Machine-learning estimates, not calculations

estimated r2SCAN+rVV10 predicts that orthorhombic Ca<sub>2</sub>Si(001) on a scheelite ZrGeO<sub>4</sub>(001) substrate has an ideal work of separation of 1.35 J m-2.
estimated r2SCAN+rVV10 gives body-centered cubic Ta(100) on a cubic Mg<sub>2</sub>Sn(111) substrate (remark: this method failed a lab check: work of separation) an ideal work of separation of 2.06 J m-2.